ML-r2SCAN meta-GGA gives Se4Sn (P4/m, #83) a heat of formation of -0.15 eV atom⁻¹. ML-r2SCAN+rVV10 gives LiMoO2(AsO4) (Pna2_1, #33) a heat of formation of -1.90 eV atom⁻¹. ML-r2SCAN+rVV10 gives AgMnInTe3 (silver manganese indium telluride) (Cm, #8) a heat of formation of -0.39 eV atom⁻¹. ML-r2SCAN meta-GGA predicts that Y7Ga3 intermetallic (P6_3mc, #186) has a heat of formation of -0.46 eV atom⁻¹.